Estimates, from a fitted model

# ML-estimated band gap energy [eV]; ML-estimated melting point [K]
Tl2As0.15Bi0.85P2S7 = 1.94, 812
Na6GaTe4Cl (No. 186) = 2.39, 979
RbSn5BO12 = 3.68, 1648
CsSn0.8Ge0.2Br3 = 1.88, 721
BiOCl0.13Br0.87 = 2.75, 881
Mg0.3Mn0.7GeN2 = 2.70, 1684
BeFe2O4 = 2.02, 1678
Na2SrSn0.92Ge0.08S4 = 3.19, 1267